1. cubic Co<sub>2</sub>FeAl(100) on tetragonal ZrO<sub>2</sub>(100): ML-r2SCAN+rVV10 with HSE06 band edges (remark: this method failed a lab check) barrier height Φ<sub>Bn</sub> 1.70 eV